# Surrogate-model predictions for possibly hypothetical materials (not first-principles results)

crystal & space group & case & functional & remark & result \\
\hline
Co6Ir & Fm-3m & - & ML-DFT-r2SCAN & - & shear modulus 101 GPa \\
CuP10 & P-1 & interstitial H, in the growth that favours it most & ML-r2SCAN+rVV10 with HSE06 band edges & further charges may be stable & midgap formation energy 1.25 eV \\
amorphous Fe42Al33Si25 oxynitride with 25% N & - & - & ML-r2SCAN+rVV10 & a learned potential made the glass & mass density (ρ) 3.76 g/cm3 \\
MAX-phase Sc2GaC(10-11) surface & - & - & ML-RPBE & - & energy of hydrogen adsorption with the revised Perdew–Burke–Ernzerhof (RPBE) functional -0.83 eV \\